| Formula | Theory | Remark | Predicted E_Tauc [eV] |
|---|---|---|---|
| gallium-zinc-tellurium glass (20 at.% Ga, 19 at.% Zn and 61 at.% Te) | ML-r2SCAN with HSE06's shift | a learned potential made the glass; this method failed a lab check | 1.0 |